Estimates from a network trained on simulations for possibly hypothetical materials (not calculations)

ML-r2SCAN predicts that Ba3MgTiCrO9 [P6_3mc, no. 186] has a largest longitudinal piezoelectric stress constant of 0.47 C/m².
ML-r2SCAN+U and HSE06 gives MnPoSiO6 [P42nm] a largest longitudinal piezoelectric stress constant of 0.42 C/m².